Co3Au on amorphous ZrO2; ML-r2SCAN meta-GGA (remark: a learned potential made the glass); unrelaxed work of separation: 1.06 J/m²
a-Al2O3 with a crystalline Ta3ZrN4 metal gate, interfacial oxygen 4.5 nm⁻²; ML-r2SCAN meta-GGA (remark: a learned potential made the glass); unrelaxed work of separation: 4.15 J/m²
a-Al2O3 with a crystalline W3HfC4 metal gate, interfacial oxygen 2 nm⁻²; ML-r2SCAN meta-GGA (remark: a learned potential made the glass); unrelaxed work of separation: 2.61 J/m²
CdSi3 on amorphous Al2O3; ML-r2SCAN meta-GGA (remark: a learned potential made the glass); unrelaxed work of separation: 1.20 J/m²
a-SiO2 with a crystalline ReZr metal gate; ML-r2SCAN meta-GGA (remark: a learned potential made the glass); unrelaxed work of separation: 3.08 J/m²
a-ZrO2 with a CoPb metal gate, interfacial oxygen 4.5 nm⁻²; ML-r2SCAN meta-GGA (remark: a learned potential made the glass); unrelaxed work of separation: 1.68 J/m²
a-Al2O3 with a MoSb metal gate; ML-r2SCAN meta-GGA (remark: a learned potential made the glass); unrelaxed work of separation: 0.25 J/m²
crystalline HfMoC2 on amorphous HfSiO4 with 4.5 O/nm² between them; ML-r2SCAN meta-GGA (remark: a learned potential made the glass); unrelaxed work of separation: 2.14 J/m²
a-Al2O3 with a Sb3Sr metal gate; ML-r2SCAN meta-GGA (remark: a learned potential made the glass); unrelaxed work of separation: 1.05 J/m²
a-HfO2 with a Pt3Tl metal gate, interfacial oxygen 2 nm⁻²; ML-r2SCAN meta-GGA (remark: a learned potential made the glass); unrelaxed work of separation: 1.74 J/m²
a-Al2O3 with an AuLu metal gate; ML-r2SCAN meta-GGA (remark: a learned potential made the glass); unrelaxed work of separation: 2.63 J/m²
a-Al2O3 with a crystalline Cu3Be metal gate; ML-r2SCAN meta-GGA (remark: a learned potential made the glass); unrelaxed work of separation: 1.49 J/m²
a-ZrO2 with a crystalline HfNbN2 metal gate; ML-r2SCAN meta-GGA (remark: a learned potential made the glass); unrelaxed work of separation: 1.81 J/m²
a-HfO2 with a Hf3Tl metal gate, interfacial oxygen 7 nm⁻²; ML-r2SCAN meta-GGA (remark: a learned potential made the glass); unrelaxed work of separation: 3.48 J/m²
a-Al2O3 with a NiFe metal gate, interfacial oxygen 2 nm⁻²; ML-r2SCAN meta-GGA (remark: a learned potential made the glass); unrelaxed work of separation: 1.90 J/m²
a-SiO2 with a Zr3Fe metal gate; ML-r2SCAN meta-GGA (remark: a learned potential made the glass); unrelaxed work of separation: 2.77 J/m²
a-ZrO2 with an Os metal gate; ML-r2SCAN meta-GGA (remark: a learned potential made the glass); unrelaxed work of separation: 2.27 J/m²
PdAg on amorphous HfO2; ML-r2SCAN meta-GGA (remark: a learned potential made the glass); unrelaxed work of separation: 0.81 J/m²
BeSi3 on amorphous HfO2 with 2 O/nm² between them; ML-r2SCAN meta-GGA (remark: a learned potential made the glass); unrelaxed work of separation: 3.13 J/m²
AuW on amorphous Al2O3; ML-r2SCAN meta-GGA (remark: a learned potential made the glass); unrelaxed work of separation: 0.81 J/m²
a-HfO2 with a crystalline W3HfC4 metal gate; ML-r2SCAN meta-GGA (remark: a learned potential made the glass); unrelaxed work of separation: 1.98 J/m²
a-ZrO2 with a largely disordered MoTl metal gate; ML-r2SCAN meta-GGA (remark: a learned potential made the glass); unrelaxed work of separation: 0.95 J/m²
a-HfSiO4 with a Tl3Hf metal gate; ML-r2SCAN meta-GGA (remark: a learned potential made the glass); unrelaxed work of separation: 0.49 J/m²
a-Al2O3 with a Hf3Si metal gate, interfacial oxygen 2 nm⁻²; ML-r2SCAN meta-GGA (remark: a learned potential made the glass); unrelaxed work of separation: 3.06 J/m²
a-ZrO2 with a BePt metal gate; ML-r2SCAN meta-GGA (remark: a learned potential made the glass); unrelaxed work of separation: 2.66 J/m²
a-HfO2 with a Pt3Ru metal gate, interfacial oxygen 4.5 nm⁻²; ML-r2SCAN meta-GGA (remark: a learned potential made the glass); unrelaxed work of separation: 2.20 J/m²
a-ZrO2 with a crystalline Pd3Zr metal gate; ML-r2SCAN meta-GGA (remark: a learned potential made the glass); unrelaxed work of separation: 3.08 J/m²
a-Al2O3 with a crystalline Au3Mo metal gate, interfacial oxygen 2 nm⁻²; ML-r2SCAN meta-GGA (remark: a learned potential made the glass); unrelaxed work of separation: 1.54 J/m²
a-HfSiO4 with a crystalline MoC metal gate; ML-r2SCAN meta-GGA (remark: a learned potential made the glass); unrelaxed work of separation: 0.88 J/m²
a-HfO2 with a crystalline HfWC2 metal gate; ML-r2SCAN meta-GGA (remark: a learned potential made the glass); unrelaxed work of separation: 2.07 J/m²
crystalline ReW on amorphous Al2O3 with 2 O/nm² between them; ML-r2SCAN meta-GGA (remark: a learned potential made the glass); unrelaxed work of separation: 2.08 J/m²
largely disordered Sc3Os on amorphous Al2O3 with 7 O/nm² between them; ML-r2SCAN meta-GGA (remark: a learned potential made the glass); unrelaxed work of separation: 3.19 J/m²